Surrogate-model predictions

4H-SiC in P63mc, F at an interstitial site in the first coordination shell of W on the C sublattice by surrogate HSE06 (remark: shallow levels aren't counted) => ε(+3/+1) referenced to the valence band edge 0.1 eV
HfO2, Ti interstitial in charge state 0, polar orthorhombic by estimated HSE06 => diffusion barrier 2.23 eV
silicon, extra, interstitial manganese atom beside a Fe_i interstitial by ML-HSE06 => binding energy (positive if they attract) (Fe_i(+1) + Mn_i(+1) → Fe_i–Mn_i(+2)) 0.24 eV